compound & space group & method & result \\
\hline
samarium aluminate & Pnma & ML-DFT (r2SCAN) & electronic permittivity by r2SCAN 4.1 \\
Nd2Zn2GeO7 & P-421m & ML-DFT (r2SCAN) & electronic permittivity by r2SCAN 3.7 \\
BSnVO5 & C2/c & ML-hybrid DFT (HSE06) & electronic permittivity 4.4 \\
Zr3Mn2CoCO11 & C2/m & ML-hybrid DFT (HSE06) & electronic permittivity 4.4 \\
ordered RbTe0.5S0.5 & Pnma & ML-DFT (r2SCAN) & electronic permittivity by r2SCAN 4.0 \\
Cu3BeO4 & P42/mmc & ML-HSE06, on the structure from r²SCAN & electronic permittivity in HSE06 4.7 \\
Rb3AuSn4 & Pmmn & ML-DFT (r2SCAN) & electronic permittivity 9 \\
cesium niobate & Pm-3m & ML-HSE06, on the structure from B3LYP & electronic permittivity in HSE06 5.4 \\